Machine-learning estimates, not calculations

Crystal  Method  Remark  Ideal work of separation (W_sep) [J m⁻²]
Y3Ge4(001) [Cmcm]/Sb(0001) [R-3m]  ML-predicted r2SCAN+rVV10  -  0.9
ZrN(100) [Fm-3m]/InI(010) [Cmcm]  ML-predicted r2SCAN+rVV10  this method failed a lab check: work of separation  0.8
P42/mnm MoO2(100) on P6/mmm BaAg5(10-10)  ML-predicted r2SCAN+rVV10  -  1.6
TaS2(0001) [P63/mmc]/TiSe2(0001) [P-3m1]  ML-predicted r2SCAN+rVV10  -  0.3
P-3m1 PtSe2(0001) on P63/mmc ZrNi3(10-10)  ML-predicted r2SCAN+rVV10  -  2.1
Pnma NiSi(011) on P21/m TiS3(001)  ML-predicted r2SCAN+rVV10  this method failed a lab check: work of separation  1
Ti(0001) [P63/mmc]/Al4C3(0001) [R-3m]  ML-predicted r2SCAN+rVV10  this method failed a lab check: work of separation  2.3
Pnma NiSi(111) on Pm-3m PrHg(100)  ML-predicted r2SCAN+rVV10  -  3.2
P4/mmm TaRu(110) on P63/m Nb3S4(11-20)  ML-predicted r2SCAN+rVV10  -  2.4
YH2(111) [Fm-3m]/In6S7(001) [P21/m]  ML-predicted r2SCAN+rVV10  this method failed a lab check: work of separation  1.5
Ca(110) [Fm-3m]/LiGa(111) [Fd-3m]  ML-predicted r2SCAN+rVV10  -  1.3
I4/mcm TiSb2(112) on I4/mmm Mn2Au(110)  ML-predicted r2SCAN+rVV10  -  2.1